Compound  Symmetry  Functional  Maximum local magnetic moment [Bohr magnetons]
Eu3LaW4N4  Cm  ML-r²SCAN  6.8
Co2OS2  C2221  ML-optB88-vdW  1.72
ThMg2FePo2Ge  Cmme  ML-r²SCAN  2.59
La3MoSe6  P21/m  ML-r2SCAN+rVV10  1.86